Estimates, from a fitted model

Columns: ML-estimated lattice constant c [ångströms]; ML-estimated ΔH_f [eV/atom]; ML-estimated melting point T_m [kelvin]
tetragonal Cs$_{5}$AsP$_{4}$Te$_{12}$ (space group P4$_{2}$/m) | 9.53, -0.52, 732
trigonal Co$_{0.08}$Nb$_{5.92}$C$_{5}$ (space group P3$_{1}$12) | 8.50, -0.69, 2898
Ag9CeTe6 (space group I4/m) | 7.19, -0.37, 1169
tetragonal EuLaLiH$_{2}$O$_{2}$ (space group I4/mmm) | 12.40, -2.11, 1401
tetragonal ZrLi$_{2}$GeO$_{5}$ (space group P4/nmm) | 6.69, -2.75, 1687
rhombohedral LuSiGe$_{2}$B$_{4}$ (space group R$\bar{3}$m) | 12.24, -0.29, 1590
ZnGaGeH (space group P3m1) | 6.12, -0.07, 613
Cs3ErV2O8 (space group P-3m1) | 7.76, -2.76, 1588
BiOCl0.07Br0.93 (space group P4/nmm) | 8.26, -1.20, 878
tetragonal Ni$_{5}$CoLa (space group P4/mmm) | 5.92, -0.21, 1506
tetragonal Ge$_{0.97}$Ir$_{0.03}$O$_{2}$ (space group P4$_{2}$/mnm) | 3.532, -1.96, 1663
Al0.32In0.68N (space group P63mc) | 7.13, -0.55, 1890
hexagonal Sn$_{3}$Nd$_{5}$I (space group P6$_{3}$/mcm) | 6.98, -1.02, 1839
hexagonal HoNaGe (space group P$\bar{6}$2m) | 5.03, -0.62, 1503
hexagonal CuGdSb (space group P6$_{3}$mc) | 7.31, -0.77, 1650
hexagonal Ni$_{7}$Y$_{3}$B$_{2}$ (space group P6$_{3}$/mmc) | 15.25, -0.51, 1501